Estimates for ideal, clean interfaces

compound, method, remark, result
InGaSb2(100) [zincblende (110)] on Cu2CdSiTe4(001), ML-r2SCAN+rVV10, -, work of separation per unit area 0.42 J m⁻²
Rh(111) coating on Ta2C(01−12), ML-r2SCAN+rVV10, "this method has passed no lab check, and failed one on pairs that react", interface separation energy 4.78 J m⁻²